Subject: Ir<sub>0.01</sub>Os<sub>0.99</sub>O<sub>2</sub> ML-estimated Debye temperature
Hi, the value is 460 K.
Subject: Be<sub>2</sub>CoO<sub>2</sub> ML-estimated Debye temperature
Hi, the value is 887 K.